Output of a DFT surrogate for real and hypothetical materials:

crystal & symmetry & case & method & remark & result \\
\hline
Zn$_{0.375}$Cd$_{0.625}$S$_{0.6875}$Te$_{0.3125}$/Al$_{x}$Ga$_{1-x}$P (x = 0.5) heterojunction, pseudomorphic on GaAs(001) & - & - & ML-HSE06 with spin–orbit coupling & this method failed a lab check & conduction-band offset (Al$_{0.5}$Ga$_{0.5}$P minus Zn$_{0.375}$Cd$_{0.625}$S$_{0.6875}$Te$_{0.3125}$) 0.30 eV \\
SrLa$_{2}$O$_{3}$S & No. 160 & - & ML-r²SCAN & - & m$_{h}$* 2.33 m0 \\
Cs2PoCl6 & Fm-3m & - & ML-r²SCAN+rVV10 & - & average electron effective mass 0.69 m0 \\
amorphous Si0.9P0.1O1.76N0.2 on 4H-SiC & - & - & ML-r²SCAN with hybrid band edges & a learned potential made the glass; this method failed a lab check & conduction-band offset (Si$_{0.9}$P$_{0.1}$O$_{1.76}$N$_{0.2}$ minus 4H-SiC) 3.11 eV \\
Li5BN4 & I4/m & - & ML-r²SCAN & - & α$_{V}$/3 at 300 K 21.4 ppm/K \\
A15 W & - & dilute solid solution of bismuth & ML-r²SCAN & - & heat of solution with respect to the pure elemental solute 3.85 eV \\
RbTmO$_{2}$(10-14) covered by cubic ZnS(100), fit 2 & - & - & ML-r²SCAN+rVV10 with HSE06 band edges & 4f levels left out & valence-band offset (ZnS minus RbTmO$_{2}$) 0.89 eV \\
glassy Ge$_{23}$Sb$_{26}$Si$_{14}$Te$_{37}$ & - & - & an ML model of a learned potential & - & mass density 5.21 g/cc \\
Sn$_{5}$Se$_{3}$S$_{5}$O$_{2}$ & No. 187 & $\mathrm{Se_{i}}$ defect & ML-r²SCAN+rVV10 with HSE06 band edges & further charges may be stable & (+1/0) CTL above the VBM 0.82 eV \\
glassy Sn$_{0.58}$Zn$_{0.36}$Ge$_{0.06}$O$_{1.64}$ & - & - & ML-r²SCAN+rVV10 & a learned potential made the glass & Young's modulus E 116 GPa \\
BaSnO$_{3}$/SrTiO$_{3}$ heterojunction, pseudomorphic on SrTiO$_{3}$(001) & - & - & an ML model of a dielectric-dependent hybrid with spin–orbit coupling & this method failed a lab check & conduction-band offset (SrTiO$_{3}$ minus BaSnO$_{3}$) 0.58 eV \\
glassy As$_{51}$Sb$_{3}$Se$_{13}$Te$_{33}$ & - & - & ML-r²SCAN+rVV10 & a learned potential made the glass & formation energy per atom 0.09 eV atom⁻¹ \\
glassy Bi$_{28}$Nb$_{11}$Se$_{34}$Te$_{27}$ & - & - & ML-r²SCAN & a learned potential made the glass & low-frequency dielectric constant 30.2 \\
Ti$_{6}$Mn$_{2}$PtO$_{15}$ & No. 1 & - & ML-r²SCAN+U+rVV10 & - & bulk elastic modulus 172 GPa \\
glassy Al$_{0.51}$Si$_{0.35}$Sr$_{0.14}$O$_{x}$N$_{y}$ (N/(N+O) = 0.37) & - & - & an ML model of a learned potential & - & mass density 3.15 g/cc \\
GaN–a-B$_{0.8}$In$_{0.2}$O$_{1.29}$N$_{0.14}$ interface & - & - & ML-r²SCAN with hybrid band edges & a learned potential made the glass; this method failed a lab check & conduction-band offset (B$_{0.8}$In$_{0.2}$O$_{1.29}$N$_{0.14}$ minus GaN) 1.96 eV \\
InAs$_{1-x}$Sb$_{x}$ (x = 0.125)/AlSb heterojunction, pseudomorphic on In$_{0.125}$Al$_{0.875}$Sb(001) & - & - & ML-HSE06 with spin–orbit coupling & this method failed a lab check & valence-band offset (InAs$_{0.875}$Sb$_{0.125}$ minus AlSb) 0.00 eV \\
ZnGa$_{2}$O$_{4}$(100)/ThOTe(001) & - & - & ML-r²SCAN+rVV10 & this method failed a lab check & ideal work of separation (W$_{sep}$) 1.04 J m-2 \\
glassy Si$_{0.86}$Y$_{0.14}$O$_{x}$N$_{y}$ (N/(N+O) = 0.12) & - & - & ML-r²SCAN & a learned potential made the glass & predicted bandgap energy with band tails included 3.97 eV \\
BaCaMn2O5 & P4/mmm & at 300 K & ML-r²SCAN+U & - & phonon thermal conductivity of the isotopically pure crystal 8.8 W/m·K \\
Y$_{18}$HfMo$_{5}$O$_{36}$ & No. 147 & (10-10) facet, from the bulk band edges & ML-r²SCAN & - & VBM depth below vacuum 3.37 eV \\
Co(0001) deposited on SrF$_{2}$(111) & - & - & ML-r²SCAN+rVV10 & this method failed a lab check & separation work 0.50 J m-2 \\
PaNiSi$_{2}$ & No. 63 & - & ML-r²SCAN & - & electron-phonon resistivity at 300 K 35.1 μΩ cm \\
BaYNaSe$_{3}$ & No. 62 & - & ML-r²SCAN & - & predicted energy gap 2.16 eV \\